FePt (001) on a BAs (110) substrate; ML-r2SCAN+rVV10; interface dipole: -0.5 eV